the ZrSi2(021)/CrB4(101) interface was studied in ML-r2SCAN+rVV10, where its shortest interatomic distance across the interface equals 2.02 angstrom.
tetragonal Sc2Rh3V [P4/mmm, tetragonal] was studied in ML-r²SCAN, where its imaginary part of the interband dielectric function at 3 eV equals 14.1.